Surrogate-model predictions

Formula	System	Theory	Remark	Result
monoclinic HfO2	interstitial Cr next to interstitial Hf	ML-estimated HSE06	shallow levels aren't counted	+6/+5 transition level relative to the CBM (downward) 3.6 eV
4H-SiC	interstitial Cu atom and one F atom in an interstitial position side by side	estimated HSE06	shallow levels aren't counted	ε(+2/0) − E_V 0.52 eV
θ-Al2O3	diffusing Ge interstitials with charge -2	ML-r2SCAN	-	energy barrier for diffusion (excluding formation) 0.68 eV